# Neural-network predictions for known or invented materials (not first-principles results)

We ran ML-r2SCAN and r2SCAN+rVV10 on cubic NiErSb (F-43m, no. 216) and found that its static dielectric constant is 19.3.